Estimated by a model fitted to DFT

Compound, Theory, Remark, Result
SrPd₅ (112̄1)/HoRh (110), surrogate r2SCAN+rVV10, -, work of separation per unit area 2.99 J m-2
tetragonal MoO₂ (100)/PtIn₂ (111), surrogate r2SCAN+rVV10, -, work of separation per unit area 0.87 J m-2
LaRh₂ (110)/Si₃Ge (112) [diamond structure (110)], surrogate r2SCAN+rVV10, this method failed a lab check: work of separation, work of separation per unit area 3.57 J m-2
LaPd₃ (111)/MgMoN₂ (101̄0), surrogate r2SCAN+rVV10, this method failed a lab check: work of separation, work of separation per unit area 1.87 J m-2
Al(111) on SrSnO3(001) (orthorhombic perovskite structure), surrogate r2SCAN+rVV10, this method failed a lab check: a work of adhesion's change between two substrates, interface separation energy 2.23 J m-2
Be (101̄1)/Nb₃B₂ (111), surrogate r2SCAN+rVV10, -, work of separation per unit area 4.25 J m-2
PdGa (100)/Ge₂As₂Te₅ (0001), surrogate r2SCAN+rVV10, this method failed a lab check: work of separation, work of separation per unit area 0.9 J m-2
CaAl₄O₇ (100)/ZnSiO₃ (100), surrogate r2SCAN+rVV10, -, work of separation per unit area 1.63 J m-2
P63/mmc Mg(0001) on P-3m1 ZrTe2(0001), surrogate r2SCAN+rVV10, -, work of separation per unit area 0.58 J m-2
Cmcm HfSi2(010) on Fm-3m CrN(100), surrogate r2SCAN+rVV10, this method failed a lab check: work of separation, work of separation per unit area 2.18 J m-2
NbRu (101)/LiBr (110), surrogate r2SCAN+rVV10, this method failed a lab check: work of separation, work of separation per unit area 0.78 J m-2
Sr (001)/Ga₂O₃ (100) (β-gallia structure) stack, surrogate r2SCAN+rVV10, this method failed a lab check: a work of adhesion's change between two substrates, interface separation energy 1.13 J m-2